Estimated by a model fitted to DFT

With estimated r2SCAN+rVV10, we obtain for P-4m2 CdZnTe₂(001) [zincblende (100)]/F-43m BP(100) an interfacial work of separation of 1.49 J/m^2.
With estimated r2SCAN+rVV10, we obtain for I4/mmm TaNi₂(001)/Cmcm TaB(111) an interfacial work of separation of 4.87 J/m^2.
Calculations on Im-3m Fe(100)/R-3m Bi(01-15) with estimated r2SCAN+rVV10 yield an interfacial work of separation of 1.96 J/m^2.
With estimated r2SCAN+rVV10, we obtain for I4/mmm WSi₂(101)/C2/c Ba₂ZnO₃(001) (remark: this method failed a lab check: work of separation) an interfacial work of separation of 1.34 J/m^2.